Surrogate-model predictions

When I4/mcm Mo5Ge3(100) on Cmcm InI(010) is calculated with ML-estimated r2SCAN+rVV10 (remark: this method failed a lab check: work of separation), the work of separation (WoS) is 1.1 J/m².
We ran ML-estimated r2SCAN+rVV10 on P63/mmc K3Sb(0001) on Pn-3m Cu2O(111) and found that its work of separation (WoS) is 1.2 J/m².
We ran ML-estimated r2SCAN+rVV10 on the La(111)/Sc2Si2O7(110) (thortveitite type) interface (remark: this method failed a lab check: a work of adhesion's change between two substrates) and found that its interfacial cleavage energy is 1.2 J/m².
We ran ML-estimated r2SCAN+rVV10 on NiMnSb(100) grown on AlP(110) (remark: this method failed a lab check: work of separation) and found that its work of separation (WoS) is 1.7 J/m².
When La4Ti3O12(10-14) grown on BiOBr(001) is calculated with ML-estimated r2SCAN+rVV10, the work of separation (WoS) is 0.3 J/m².
When TbZn(110) grown on c-BN(100) is calculated with ML-estimated r2SCAN+rVV10 (remark: this method failed a lab check: work of separation), the work of separation (WoS) is 3.1 J/m².
When WC(11-20) grown on ZnSnF6(01-12) is calculated with ML-estimated r2SCAN+rVV10 (remark: this method failed a lab check: work of separation), the work of separation (WoS) is 1.3 J/m².
We ran ML-estimated r2SCAN+rVV10 on CaAg(010) grown on TbMg(110) and found that its work of separation (WoS) is 1.1 J/m².
When YB2(11-20) grown on ScGe2(010) is calculated with ML-estimated r2SCAN+rVV10, the work of separation (WoS) is 2.8 J/m².
We ran ML-estimated r2SCAN+rVV10 on Ir(100) grown on NbRh3(111) and found that its work of separation (WoS) is 5.6 J/m².
We ran ML-estimated r2SCAN+rVV10 on P63/mmc Dy(0001) on Pm-3m YbHg(111) and found that its work of separation (WoS) is 1.9 J/m².
When Ta2Se(001) grown on Si(100) is calculated with ML-estimated r2SCAN+rVV10 (remark: this method failed a lab check: work of separation), the work of separation (WoS) is 0.6 J/m².
We ran ML-estimated r2SCAN+rVV10 on Rh(111) grown on SrZn2As2(0001) (remark: this method failed a lab check: work of separation) and found that its work of separation (WoS) is 2.5 J/m².
We ran ML-estimated r2SCAN+rVV10 on Pm-3m SrHg(110) on P63/mcm Hf5Ge3(10-10) and found that its work of separation (WoS) is 2.2 J/m².
We ran ML-estimated r2SCAN+rVV10 on P3121 IrGe4(10-11) on I4/mmm HfH2(101) and found that its work of separation (WoS) is 1.9 J/m².
We ran ML-estimated r2SCAN+rVV10 on Er(0001) grown on SrMg2N2(10-11) (remark: this method failed a lab check: work of separation) and found that its work of separation (WoS) is 1.5 J/m².
We ran ML-estimated r2SCAN+rVV10 on Mo(100) grown on IrAs3(100) (remark: this method failed a lab check: work of separation) and found that its work of separation (WoS) is 3.8 J/m².
We ran ML-estimated r2SCAN+rVV10 on Co(0001) on Ta-ended TaN(0001) (ε-TaN structure) (remark: this method has passed no lab check, and failed one on pairs that react) and found that its interfacial cleavage energy is 5.7 J/m².
When Pt(001) on Mo2B(101) (CuAl2 structure) is calculated with ML-estimated r2SCAN+rVV10 (remark: this method has passed no lab check, and failed one on pairs that react), the interfacial cleavage energy is 5.4 J/m².
When YIr2(111) grown on cubic ZrO2(111) is calculated with ML-estimated r2SCAN+rVV10 (remark: this method failed a lab check: work of separation), the work of separation (WoS) is 2 J/m².
We ran ML-estimated r2SCAN+rVV10 on Fe3O4(100) grown on YPd3(110) and found that its work of separation (WoS) is 2.3 J/m².
When monoclinic MoO2(10-1) grown on Cd(10-10) is calculated with ML-estimated r2SCAN+rVV10, the work of separation (WoS) is 0.8 J/m².
We ran ML-estimated r2SCAN+rVV10 on SnO2(101) grown on KAlF4(102) and found that its work of separation (WoS) is 0.9 J/m².
We ran ML-estimated r2SCAN+rVV10 on Bi12SiO20(100) grown on SrSe(100) and found that its work of separation (WoS) is 0.8 J/m².